{"formula": "ζ-Fe2N-type Mo₂C(110)/Ru(0001) interface", "xc": "ML-r2SCAN+rVV10", "interface distance d_int [Å]": 1.8}
{"formula": "scheelite-type PbWO₄(101)/CuZn(110) interface", "xc": "ML-r2SCAN+rVV10", "interface distance d_int [Å]": 2.4}
{"formula": "bismite-type Bi₂O₃(−101)/W(110) interface", "xc": "ML-r2SCAN+rVV10", "interface distance d_int [Å]": 1.6}
{"formula": "fluorite-type CoSi₂(110)/CuPd(110) interface", "xc": "ML-r2SCAN+rVV10", "interface distance d_int [Å]": 1.9}
{"formula": "AgMg(110) on YOF(0001) (rhombohedral oxyfluoride structure)", "xc": "ML-r2SCAN+rVV10", "interface distance d_int [Å]": 2.3}
{"formula": "CoAl(110) on HfN(001) (rock salt structure)", "xc": "ML-r2SCAN+rVV10", "interface distance d_int [Å]": 2.4}
{"formula": "ζ-Fe2N-type Mo₂C(110)/Ni(111) interface", "xc": "ML-r2SCAN+rVV10", "interface distance d_int [Å]": 1.7}
{"formula": "Sn-terminated 211 MAX-type Zr₂SnC(0001)/Ag(111) interface", "xc": "ML-r2SCAN+rVV10", "interface distance d_int [Å]": 2.5}
{"formula": "rhombohedral trifluoride-type AlF₃(01−12)/Mg(0001) interface", "xc": "ML-r2SCAN+rVV10", "interface distance d_int [Å]": 1.6}
{"formula": "β-YF3-type YF₃(111)/Sb(0001) interface", "xc": "ML-r2SCAN+rVV10", "interface distance d_int [Å]": 2.4}
{"formula": "zircon-type YVO₄(100)/TiAl(101) interface", "xc": "ML-r2SCAN+rVV10", "interface distance d_int [Å]": 1.4}
{"formula": "Pt-terminated delafossite-type PtCoO₂(0001)/Co(0001) interface", "xc": "ML-r2SCAN+rVV10", "interface distance d_int [Å]": 2.2}